Surrogate-model predictions for materials that may not exist (not first-principles results).

single-layer arsenene/Nb(110) by ML-r²SCAN+rVV10 with HSE06 band edges (remark: this method failed a lab check) -> φ$_{Bn}$ 0.86 eV
ScAlSi$_{4}$ (111) (No. 59) by ML-r²SCAN -> E$_{surf}$ 1.12 J/m²
glassy Sb$_{0.25}$Te$_{0.47}$Se$_{0.28}$ by an ML model of a learned potential -> volumetric mass density 5.66 g/cm³
CuAl2-type Ni$_{2}$B(112) covered by W(110) by ML-r²SCAN+rVV10 (remark: this method failed a lab check) -> work of separation (WoS) 5.09 J/m²
Mg$_{4}$O$_{3}$Se (No. 160) by ML-r²SCAN and r²SCAN+rVV10 -> clamped-ion dielectric permittivity ε(∞) 3.45
amorphous Ge54S41Te5 by ML-r²SCAN with HSE06's shift (remark: a learned potential made the glass; this method failed a lab check) -> predicted band gap energy by the Tauc method 0.67 eV
K$_{0.5}$Na$_{0.5}$TaO$_{3}$–SrZr$_{0.75}$Hf$_{0.25}$O$_{3}$ heterointerface, coherently strained to (001)-oriented BiScO$_{3}$ by an ML model of a dielectric-dependent hybrid+SOC (remark: this method failed a lab check) -> VBO (first layer relative to the second layer) 0.42 eV
wurtzite-type ZnO(10−10) covered by Ir(001) by ML-r²SCAN+rVV10 with HSE06 band edges -> φ$_{Bn}$ 0.46 eV
Hf$_{2}$TiO$_{6}$ (No. 150) by ML-r²SCAN -> formation energy from the elements -3.61 eV per atom
P4$_{2}$/nmc HfO$_{2}$(101)/Fdd2 Ba$_{3}$P$_{4}$(010) heterojunction by ML-r²SCAN+rVV10 with HSE06 band edges -> VBO (film relative to the substrate) -3.99 eV
Co$_{8}$C (No. 225) by ML-r²SCAN -> bulk elastic modulus 220 GPa
BaLa20Cu6Au9 (P-42m) by ML-PBEsol+SOC -> ρ(300 K) 194 μΩ-cm
In$_{2}$BAl$_{14}$Sb$_{17}$ (No. 8) by ML-r²SCAN+rVV10 -> G-modulus 31.7 GPa
BaZrO2Te (P4mm) by ML-r²SCAN (remark: without LO-TO splitting) -> top zone-centre optical mode 550 cm^-1
Ca$_{6}$Sb$_{3}$Pt$_{3}$Se$_{5}$ (No. 155) by ML-r²SCAN+rVV10 -> G-modulus 28.0 GPa
Fm-3m MgO(100)/R-3m BaTiF$_{6}$(01-12) heterojunction by ML-r²SCAN+rVV10 with HSE06 band edges -> VBO (film relative to the substrate) 3.98 eV
SrCrGaSiGeO$_{8}$ (No. 14) by ML-r²SCAN+rVV10 -> G-modulus 67 GPa
HgMgS (Hg content 18.75%)–GaAsP (P content 18.75%) heterointerface, coherently strained to (001)-oriented GaAs by ML-HSE06+SOC (remark: this method failed a lab check) -> VBO (first layer relative to the second layer) -1.85 eV
glassy silicon aluminum oxynitride (Al/(Si+Al) = 0.4, N/(N+O) = 0.2) by ML-r²SCAN (remark: a learned potential made the glass) -> zero-frequency dielectric constant 6.40
Sr$_{2}$AlGe$_{11}$Ir$_{3}$Pd$_{3}$ (No. 12) by ML-r²SCAN -> formation energy from the elements -0.46 eV per atom
K0.5Ag0.5NbO3/KNbO3 on SrGeO3(001) by an ML model of a dielectric-dependent hybrid+SOC (remark: this method failed a lab check) -> VBO (first layer relative to the second layer) 0.69 eV
ordered Sr$_{0.5}$Ca$_{0.5}$HfF$_{6}$ (No. 67) by ML-G0W0 with spin-orbit coupling -> predicted band-gap energy 11.21 eV
Hf$_{3}$Mn$_{6}$Al$_{5}$Co$_{3}$ (No. 13) by ML-r²SCAN -> predicted band-gap energy 0.00 eV
Sr3Zn2O5 (Ccce) by ML-HSE06 -> clamped-ion dielectric permittivity ε(∞) 3.68